Estimates for ideal, clean interfaces

Fm-3m Co(111)/P2_12_12_1 KAs(010) was studied in ML-estimated r2SCAN+rVV10 (remark: this method failed a lab check: work of separation), where its work of separation equals 0.86 J/m².

Within ML-estimated r2SCAN+rVV10, P6/mmm BaAg5(0001)/I-4 Ti3Ge(101) is found to have a work of separation of 2.24 J/m².

Within ML-estimated r2SCAN+rVV10, Pm-3m TbHg(111) on I4/mmm In(101) is found to have a work of separation of 2 J/m².

P4/mbm Nb3Si2(100) on Im-3m Ra(110) was studied in ML-estimated r2SCAN+rVV10, where its work of separation equals 1.39 J/m².

Within ML-estimated r2SCAN+rVV10, a film of Li(110) on Li3PO4(010) (remark: this method failed a lab check: a work of adhesion's change between two substrates) is found to have a work of separation of 0.67 J/m².

Fddd InOF(100) on I-42d CuGaSe2(110) was studied in ML-estimated r2SCAN+rVV10, where its work of separation equals 1.04 J/m².

Within ML-estimated r2SCAN+rVV10, P6_222 NbSi2(10-10)/P6_222 NbGe2(10-10) is found to have a work of separation of 4.42 J/m².

P-3m1 Ti2O(0001)/P6_322 Ni3N(0001) was studied in ML-estimated r2SCAN+rVV10, where its work of separation equals 6.35 J/m².